Neither calculated nor measured, every value below is a machine-learned model's estimate of what the named method would find. Some random noise has been added.

With exchange and correlation described by surrogate HSE06, the defect-pair binding energy for an interstitial Ti atom as a nearest neighbour of one Mn atom in an interstitial position in zinc-blende GaAs (remark: all defects neutral) is 1.5 eV.
According to surrogate HSE06, the pair binding energy for a pair of adjacent defects in cuprite Cu2O comprising P on the O sublattice and the Zr_Cu substitutional defect (remark: all defects neutral) equals about 1.8 eV.
Checked the surrogate HSE06 defect binding energy (pair and separate parts all uncharged, positive means bound) for the 1NN complex of one Li atom in an interstitial position with Cr at an interstitial site in Si and got 1.0 eV.
For substitutional Sr on the Ge site next to the W interstitial in SiGe, ordered as zinc blende (the real alloy is random) (remark: all defects neutral), the binding energy expected from surrogate HSE06 is 2.3 eV.
For an extra Ru atom between lattice sites added to a monovacancy with two C substituted in its first shell in silicon, the surrogate HSE06 neutral-interstitial binding energy is about 3.3 eV.
For Na(110)/TaN(001) (rock salt structure) with O at 10.4 atoms per nm² between film and substrate (remark: this method has passed no lab check, and failed one on pairs that react), the impurity-modified work of separation expected from surrogate r2SCAN+rVV10 is 3.22 J/m².
What does surrogate HSE06 give for the pair binding energy (energy of the isolated neutral defects minus that of the neutral pair) of Se occupying one S site immediately neighbouring the Si_S substitutional defect in bulk 2H-MoS2? 0.03 eV.
For an extra Zr atom between lattice sites attached to the vacancy-centred S3V cluster in germanium, the capture energy (drop in energy on adding one neutral interstitial to the neutral cluster) expected from surrogate HSE06 is 2.4 eV.
The predicted binding energy (separated minus paired, all defects neutral) for Mo substituting for Ti and a vacancy on the Sr sublattice on neighbouring sites in tetragonal SrTiO3, using surrogate HSE06, is 0.9 eV.
When the Cu_Si substitutional defect immediately neighbouring one Pt atom in an interstitial position in SiGe (F-43m) is treated with surrogate HSE06, the neutral binding energy (referenced to the two isolated neutral defects, positive if pairing is favoured) is 1.58 eV.
Surrogate r2SCAN | the PdGe/Si(001) heterointerface hosting Zn at an interstitial site (remark: an idealized interface) | interfacial segregation energy | -2.5 eV
Checked the surrogate r2SCAN+rVV10 work of separation after relaxation for Hf(0001) on rock salt-type LiCl(001) with S at a dose of 3.1e14 cm^-2 where the two meet (remark: this method failed a lab check: a work of adhesion's change between two substrates) and got 0.45 J/m².
In the case of the F_i defect and the Co interstitial in adjacent positions in the germanium lattice (remark: all defects neutral), the defect-pair binding energy from surrogate HSE06 is 1.0 eV.
